Estimates, from a fitted model

# ML-estimated band gap [eV]; ML-estimated energy of formation [eV/atom]
Ba2Mn3In6Sn5S19 is 1.61 -0.91
Ba2CoAg2Se5 is 0.91 -1.04
ZnAg2SiTe4 is 1.60 -0.24
HfHg3Te2Cl6 is 2.75 -1.06
Co1.8Sc1.2SbO6 is 2.39 -2.22
cubic Al0.25In0.75Sb [F-43m, cubic] is 0.62 -0.18
EuSbPbS1.31Se1.69 is 1.02 -1.02
LaO2 is 4.47 -3.27
tetragonal CuB2S0.8O3.2 [I-42d, tetragonal] is 3.13 -1.93
Li0.1Ca0.9Ni3O4 is 2.39 -1.73
PrYO3 [Pnma] is 5.43 -3.84
Yb2ZnO4 is 4.33 -3.16
Mn0.25Fe0.75Se is 1.16 -0.45
S0.01Se0.99 is 1.93 0.04
Ag0.5GeTa0.08Pb1.67S4 is 1.80 -0.47
KInAs2O7 is 4.14 -1.73
TmInW2Se9 is 1.13 -0.65
K6Ho21Te34Cl is 1.31 -1.58
Al2Ag2Sn3Se6S4 is 1.90 -0.62
KNi2BCl2O3 [R32] is 3.74 -1.79
Se0.03S0.97O2 is 3.58 -1.12
Lu2Zn3O6 is 3.84 -2.72
SnZr2Se6 is 0.97 -1.14
Mn0.95Sb2Co0.05Se6 is 0.87 -0.31